However they are worded, all statements below give machine-learned estimates of the named method's results, not calculations or measurements. Some random noise has been added.

The estimated HSE06 functional places the pairing energy for neutral pair from neutral constituents (energy released on pairing) for substitutional calcium next to substitutional cadmium in diamond cubic silicon (No. 227) at 1.7 eV.
Here the impurity-modified work of separation for Au (111) on rhombohedral trifluoride-structured AlF3 (11-20) with 9.4 atoms of silicon per square nanometre where the two meet (remark: this method failed a lab check: a work of adhesion's change between two substrates) is given by estimated r²SCAN+rVV10 as 0.3 J/m².
The entry for Te on Ge's site next to interstitial Zn in diamond-cubic Ge (Fd-3m) records the estimated HSE06 binding energy Eb (neutral pair from neutral constituents, isolated defects minus complex) as about 0.6 eV.
What does estimated r2SCAN give for the interface segregation energy (lowest-energy interface site minus semiconductor bulk site) of interstitial zirconium at the junction of Re and Si (111) (remark: an idealized interface)? -0.3 eV.
For reference, the estimated HSE06 binding energy (positive if they attract) (between neutral defects) for a Ge–Sc defect pair (Ge_{Sc}–Sc_{i}) in cubic Sc2O3 (Ia-3, #206) is 1.2 eV.
Estimated r2SCAN puts the relaxed separation energy per unit area for Cr (110) on Si3N4 (10-10) (β-silicon nitride type) with 1.1e15 atoms/cm² of zirconium trapped beneath the film (remark: not checked against measurements) at 3.10 J/m².
The relaxed work of separation (cost per unit area of detaching the film, with the impurity on the more favourable face) obtained with estimated r2SCAN for the Ag (111)/α-MoB-structured MoB (112) junction incorporating aluminum at 0.88 monolayer coverage (remark: not checked against measurements) is about 2.2 J/m².
Evaluating the E_bind (neutral defects, positive = bound) for an interstitial sulfur atom next to oxygen-site phosphorus in cubic In₂O₃ with estimated HSE06 gives 1.73 eV.
In the estimated r2SCAN description of antimony substituting for Si at the interface that SiGe (110) forms with HfN (remark: an idealized interface), the interface segregation energy (referenced to the dopant inside the semiconductor, negative if the best interface site attracts it) is about -1.6 eV.
The entry for the Re (0001)/TaN-terminated TaN (11-21) (ε-TaN type) boundary decorated with carbon at 7.6 atoms per nm² (remark: this method has passed no lab check, and failed one on pairs that react) records the estimated r²SCAN+rVV10 impurity-modified work of separation as 3.50 J/m².
The energy of segregation (dopant at the optimal interface site minus dopant in the semiconductor) that estimated r2SCAN assigns to a substitutional germanium atom at the interface between NiGe and Si (111) (remark: an idealized interface) is 0.0 eV.
With exchange and correlation described by estimated r2SCAN, the best-site segregation energy (interface minus semiconductor interior) for an interface between ScGe and SiGe (001) containing substitutional indium on the Si site (remark: an idealized interface) is -1.0 eV.
